Machine-learning estimates, not calculations

Within surrogate HSE06, Ga on the W site paired with a Be atom at an interstitial site in 2H-WS2 [P63/mmc] is found to have a defect-pair binding energy for Ga_W(-2) + Be_i(+2) → Ga_W–Be_i(0) of 2.28 eV.
A nearest-neighbor pair of a nitrogen atom at an interstitial site and chlorine replacing a nitrogen atom in wurtzite AlN was studied in ML-HSE06, where its energy gain upon Cl_N(+2) + N_i(-1) → Cl_N–N_i(+1) equals 1.76 eV.
Within ML-estimated HSE06, a complex of La substituting for Zr and the V_Zr defect at nearest-neighbour separation in monoclinic ZrO2 is found to have a binding energy with pair and constituents neutral of 1.32 eV.
C at an interstitial site immediately neighbouring Al occupying one Si site in β-Si3N4 was studied in ML-predicted HSE06, where its reaction energy gain for Al_Si(-1) + C_i(+2) → Al_Si–C_i(+1) equals 1.71 eV.
Within ML-estimated HSE06, the Be_In-S_P pair in zinc-blende InP is found to have a binding energy in the neutral charge state of 1.78 eV.
I on O's site next to interstitial C in wurtzite ZnO was studied in estimated HSE06, where its reaction energy gain for I_O(+1) + C_i(0) → I_O–C_i(+1) equals 0.05 eV.
Within ML-estimated HSE06, the nearest-neighbour configuration of P occupying one Ga site and one Li atom in an interstitial position in zinc-blende GaAs is found to have a stabilization energy of the pair in P_Ga(+2) + Li_i(+1) → P_Ga–Li_i(+3) of -0.71 eV.
Within ML-predicted HSE06, a nearest-neighbor pair of a N atom at an interstitial site and substitutional Sc on the Zn sublattice in zinc-blende ZnSe [F-43m] is found to have a charge-conserving binding energy for Sc_Zn(+1) + N_i(+1) → Sc_Zn–N_i(+2) of -0.12 eV.